A fitted model's guesses for materials that may not exist

Within ML-r2SCAN+rVV10, KCaHgCl5 (C2/c) is found to have a bulk modulus K of 19.7 GPa.
ordered Ta0.5Nb2.5W (I4/mmm) was studied in ML-HSE06, where its estimated VBM–CBM gap equals 0.00 eV.
Within ML-r²SCAN, HfCrB2 (Amm2) is found to have an E_f of -0.63 eV/atom.
Within ML-r²SCAN, ScMnAl4(111) (I4/mmm) is found to have a surface energy γ of 1.42 J m⁻².
Within ML-HSE06, CuAu3I4(10-10) (P6_3mc) (from the bulk band edges) is found to have a VBM depth below vacuum of 5.86 eV.
Within ML-HSE06+D3, CsAuSnTe3 (C2/m) is found to have a high-frequency dielectric constant ε∞ of 7.03.
Within ML-r²SCAN, Ba3Cu2O7 (I4/mmm) is found to have a bulk modulus K of 106 GPa.
Interstitial Cu diffusion in Cu2MgSiS4 (Pmn2_1) (ion charge: 1, path: the easiest) was studied in ML-HSE06 on a learned potential's paths, where its diffusion barrier equals 0.17 eV.
A N-for-S substitution (NS) in CoAuS2 (R-3m) (in the growth that favours it most) was studied in ML-r2SCAN+rVV10 with HSE06 band edges (remark: further charges may be stable), where its ΔHf (EF = E_VBM + Eg/2) equals 3.17 eV.
β-(AlxGa1−x)2O3 (x = 0.375)/β-AlxIn1−xGaO3 (x = 0.75) (substrate: β-Al0.75In0.5Ga0.75O3(010)) was studied in an ML model of a dielectric-dependent hybrid+SOC (remark: this method failed a lab check), where its band offset CBM(β-Al0.75In0.25GaO3) − CBM(β-Al0.75Ga1.25O3) equals -0.20 eV.
the Au(100)–1L-WSe2 interface was studied in ML-r2SCAN+rVV10 with HSE06 band edges (remark: this method failed a lab check), where its barrier height ΦBn equals 0.93 eV.
I-42d AgGaS2(101) on F-43m BeTe(110) was studied in ML-r2SCAN+rVV10 (remark: this method failed a lab check), where its work of separation equals 0.50 J m⁻².